# Values estimated by a neural network for real and hypothetical materials (not first-principles results)

## Ac4SbS3 (R-3m)
ML-DFT-r2SCAN results
permittivity at 633 nm (ε1): 1

## tetragonal In3Ba2Sb4As (P-4m2)
ML-DFT-r2SCAN results
permittivity at 633 nm (ε1): 9

## CrMoC (P3m1)
ML-DFT-r2SCAN results
permittivity at 633 nm (ε1): 2

## orthorhombic AuPtSr (Imma)
ML-DFT-r2SCAN results
permittivity at 633 nm (ε1): -8